{"formula": "C13H14BrNO4", "sg": "C2, No. 5", "xc": "ML-r2SCAN+rVV10", "effective mass of holes [m_e]": 10.1}
{"formula": "Li5Ga3Fe3Pt5O16", "sg": "C222, No. 21", "xc": "ML-r2SCAN+U", "effective mass of holes [m_e]": 3.14}
{"formula": "Na2K2TcO4", "sg": "C2/m, No. 12", "xc": "ML-DFT-r2SCAN", "effective mass of holes [m_e]": 20.7}
{"formula": "BiIn3Te6", "sg": "P-31c, No. 163", "xc": "ML-DFT-r2SCAN", "effective mass of holes [m_e]": 0.76}
{"formula": "MgCaO3", "sg": "R-3", "xc": "ML-r2SCAN+U", "effective mass of holes [m_e]": 4.3}
{"formula": "ZnH2SCl2", "sg": "Cmc2_1, No. 36", "xc": "ML-r2SCAN+rVV10", "effective mass of holes [m_e]": 2.83}
{"formula": "WMo2Te6", "sg": "P3m1, No. 156", "xc": "ML-r2SCAN+rVV10", "effective mass of holes [m_e]": 1.10}
{"formula": "Ba4As2BrCl", "sg": "P2/m, No. 10", "xc": "ML-r2SCAN+rVV10", "effective mass of holes [m_e]": 3.5}
{"formula": "BeSnP2", "sg": "P-4m2, No. 115", "xc": "ML-DFT-r2SCAN", "effective mass of holes [m_e]": 0.36}
{"formula": "Li8MgU6ZnN16", "sg": "R32, No. 155", "xc": "ML-DFT-r2SCAN", "effective mass of holes [m_e]": 1.74}
{"formula": "potassium stannate", "sg": "Pnma, No. 62", "xc": "ML-DFT-r2SCAN", "effective mass of holes [m_e]": 6.6}
{"formula": "Ni3Al4O9", "sg": "R3m, No. 160", "xc": "an ML model of a calculation of effective masses (r2SCAN on HSE06's structure, without spin-orbit coupling)", "⟨mh*⟩ [m_e]": 7.5}
{"formula": "Cs2CdO2", "sg": "C2/m, No. 12", "xc": "ML-r2SCAN+rVV10", "effective mass of holes [m_e]": 4.6}
{"formula": "Cs2UOS3", "sg": "Immm", "xc": "ML-r2SCAN+rVV10", "effective mass of holes [m_e]": 1.28}
{"formula": "Ca6Sb2PCl3", "sg": "C2/m, No. 12", "xc": "ML-r2SCAN+rVV10", "effective mass of holes [m_e]": 0.83}
{"formula": "aluminum niobate", "sg": "P2/c, No. 13", "xc": "ML-DFT-r2SCAN", "effective mass of holes [m_e]": 2.39}
{"formula": "Rb2Mn2Co3Re3O17", "sg": "P2/c, No. 13", "xc": "ML-DFT-r2SCAN", "effective mass of holes [m_e]": 12.5}
{"formula": "Sb2PbAuO2F17", "sg": "P2_1/c, No. 14", "xc": "ML-r2SCAN+rVV10", "effective mass of holes [m_e]": 26.0}
{"formula": "Cs2LaSnHgAu3", "sg": "P2_1, No. 4", "xc": "ML-DFT-r2SCAN", "effective mass of holes [m_e]": 0.90}
{"formula": "KTaC8S15", "sg": "P2_1/m, No. 11", "xc": "ML-r2SCAN+rVV10", "effective mass of holes [m_e]": 3.7}
{"formula": "NdSeCl", "sg": "P4/nmm, No. 129", "xc": "ML-DFT-r2SCAN", "effective mass of holes [m_e]": 0.64}
{"formula": "LaBiGeO5", "sg": "Pbca, No. 61", "xc": "ML-DFT-r2SCAN", "effective mass of holes [m_e]": 6.1}
{"formula": "CoInFeO4", "sg": "C2/m, No. 12", "xc": "ML-r2SCAN+U", "effective mass of holes [m_e]": 3.6}
{"formula": "Tl2CuHgBr6", "sg": "C2/m, No. 12", "xc": "ML-r2SCAN+rVV10", "effective mass of holes [m_e]": 2.22}
{"formula": "AgPS3", "sg": "C2/m, No. 12", "xc": "ML-r2SCAN+rVV10", "effective mass of holes [m_e]": 1.48}
{"formula": "Mg2Ga4O2S5Cl2", "sg": "P3m1", "xc": "ML-r2SCAN+rVV10", "effective mass of holes [m_e]": 2.32}
{"formula": "K14Na8CdIn7F45", "sg": "P-1, No. 2", "xc": "ML-DFT-r2SCAN", "effective mass of holes [m_e]": 26.5}
{"formula": "PbBi2MgO6", "sg": "Pm, No. 6", "xc": "ML-DFT-r2SCAN", "effective mass of holes [m_e]": 2.47}
{"formula": "TlLiTeBr6", "sg": "P312, No. 149", "xc": "ML-r2SCAN+rVV10", "effective mass of holes [m_e]": 1.06}
{"formula": "Li2HgRhF8", "sg": "Cmmm, No. 65", "xc": "ML-DFT-r2SCAN", "effective mass of holes [m_e]": 8.0}
{"formula": "CaBi4Te7", "sg": "P-3m1, No. 164", "xc": "ML-DFT-r2SCAN", "effective mass of holes [m_e]": 0.45}
{"formula": "Tl2LiHgF6", "sg": "P2_1, No. 4", "xc": "ML-DFT-r2SCAN", "effective mass of holes [m_e]": 6.0}